ML-r2SCAN gives neodymium perchlorate (P63/m) a mh* along c of 9.4 m_0. ML-r2SCAN+rVV10 shifted to the HSE06 gap predicts that Rb3InBr4 (I4/mmm) has a theoretical maximum power conversion efficiency of a 0.5 μm thick solar cell from direct absorption of 4.4 %. ML-r2SCAN gives V3Co4Ni6Ru3Pt (P1) a stiffness coefficient c12 of 188 GPa. ML-r2SCAN gives Y4Mg3Te2 (P2/m) a stiffness coefficient c44 of 34.6 GPa. ML-r2SCAN+rVV10 and r2SCAN gives TbO(NO3) (Aem2) a wavenumber of the highest-lying longitudinal polar phonon of 1705 1/cm. ML-r2SCAN predicts that Y2Pd4InAl (P-3m1) has an Im ε_inter at ħω = 0.5 eV of 81. ML-r2SCAN predicts that Zn2CdCu3Sn3O12 (Amm2) (at 300 K) has a phonon thermal diffusivity of 2.30 mm²/s. ML-r2SCAN gives Fe3OSi2 (Cm) a crystal binding energy relative to isolated atoms of 4.89 eV/atom. ML-r2SCAN with spin–orbit coupling predicts that Rb4Ca3H10 (Pbam) has a valence-band spin splitting Δv of 0.00 meV. ML-r2SCAN+rVV10 shifted to the HSE06 gap gives C13H15Cl4CuO4 (P21) an estimated absorption onset relative to the band gap of 0.048 eV. ML-r2SCAN+rVV10 gives C14H14ClFO2S (P-1) an electron density-of-states effective mass of 6.9 m_0. ML-r2SCAN gives KH2VO4 (P21/c) a spacing of the two lowest CBs of 0.00 eV.